# Machine-learning estimates for real and hypothetical materials

ML-r2SCAN run on GaP (310) [No. 216], from the bulk band edges finished: ionization potential = 5.15 eV
ML-r2SCAN run on PbSn(PO4)2 [P21/c], (111) surface, from the bulk band edges finished: ionization potential = 8.10 eV
ML-HSE06 run on SnSiO4 (021) [No. 9], from the bulk band edges finished: ionization potential = 9.48 eV
ML-r2SCAN run on IrAgF6 (10-1) [No. 12], from the bulk band edges finished: ionization potential = 7.46 eV
ML-HSE06 run on Sb2O3 (100) [No. 15], from the bulk band edges finished: ionization potential = 5.71 eV
ML-HSE06 run on InCsCl2 (001) [No. 12], from the bulk band edges finished: ionization potential = 5.30 eV
ML-r2SCAN run on AlKSi3O8 (001) [No. 2], from the bulk band edges finished: ionization potential = 7.68 eV
ML-HSE06 run on RuSb2 (010) [No. 58], from the bulk band edges finished: ionization potential = 5.23 eV
ML-r2SCAN+rVV10 run on BaMgBiF [P4/nmm], (101) surface, from the bulk band edges finished: ionization potential = 3.61 eV
ML-r2SCAN run on RaMoO4 [P21/c], (110) surface, from the bulk band edges finished: ionization potential = 7.25 eV
ML-HSE06 run on Be2CaP2 (01-13) [No. 164], from the bulk band edges finished: ionization potential = 4.27 eV
ML-r2SCAN+rVV10 run on Sn8Be7MgAs16 (103) [No. 82], from the bulk band edges finished: ionization potential = 5.07 eV